{"compound": "Gd3In5O12", "space_group": "Ia-3d", "method": "ML-r2SCANh", "static dielectric constant": 17}
{"compound": "melt-quenched amorphous Si26Al13.4O37.6N23", "method": "ML-r²SCAN", "remark": "a learned potential made the glass", "formation energy per atom (ΔEf) [eV/atom]": -2.2}
{"compound": "KMgF3(100) [Pm-3m] covered by SrZn2P2(10-11) [P-3m1]", "method": "ML-r2SCAN+rVV10", "remark": "this method failed a lab check", "work of separation (WoS) [J m⁻²]": 0.7}
{"compound": "single-layer InSe contacted by Os(0001)", "method": "ML-r2SCAN+rVV10 with HSE06 band edges", "remark": "this method failed a lab check", "ΦBn [eV]": 0.7}
{"compound": "Zr15MoO32", "space_group": "P1", "method": "ML-HSE", "predicted electronic band gap [eV]": 3.0}
{"compound": "Sn2TaO2", "space_group": "I4/mmm", "method": "ML-GGA-PBEsol", "intrinsic resistivity at 300 K [μΩ cm]": 18}
{"compound": "(1 1 0)-oriented SF5 surface", "space_group": "I4/m", "system": "from the bulk band edges", "method": "ML-HSE", "ionization potential [eV]": 10.0}
{"compound": "NbFeSn", "space_group": "P-62m", "system": "(30-31) surface", "method": "ML-GGA-PBEsol", "work function [eV]": 4.3}